# ML estimates for known or invented materials

With ML-r2SCAN+rVV10, we obtain for the PrHg(100)/Rb2PtS2(011) interface (remark: this method failed a lab check) a work of separation (WoS) of 0.87 J m-2.

With ML-r²SCAN, we obtain for dilute-limit Sn incorporation in Mo a heat of solution with respect to the pure elemental solute of 0.58 eV.